{"formula": "Mg3ZnTe4", "sg": "P-4m2", "xc": "ML-r2SCAN meta-GGA", "modulus of elasticity [GPa]": 40.7}
{"formula": "LiNb3O8", "sg": "P21/m", "xc": "ML-r2SCAN+U", "modulus of elasticity [GPa]": 126}
{"formula": "SrRb2SnTe4", "sg": "Fmm2", "xc": "ML-r2SCAN meta-GGA", "modulus of elasticity [GPa]": 18.9}
{"formula": "Sc3AsS3", "sg": "Pm-3m", "xc": "ML-r2SCAN+rVV10", "modulus of elasticity [GPa]": 147}
{"formula": "Nb5P2", "sg": "I-43m", "xc": "ML-r2SCAN meta-GGA", "modulus of elasticity [GPa]": 230}
{"formula": "PtIn15Se16S8", "sg": "Cm", "xc": "ML-r2SCAN+rVV10", "modulus of elasticity [GPa]": 24.7}
{"formula": "LaYCo4Si4", "sg": "P4/mmm", "xc": "ML-r2SCAN meta-GGA", "modulus of elasticity [GPa]": 226}
{"formula": "Zr19Os25Sb11", "sg": "I4", "xc": "ML-r2SCAN meta-GGA", "modulus of elasticity [GPa]": 244}